Machine-learning estimates, not calculations

Q: What does ML-estimated HSE06 give for Cu on Hf's site next to interstitial Ni in monoclinic HfO2 (P21/c)?
A: The pair binding energy for (Cu_{Hf}-Ni_{i})^3- from Cu_{Hf}^3- + Ni_{i}^0 (energy released on pairing) is 1.37 eV.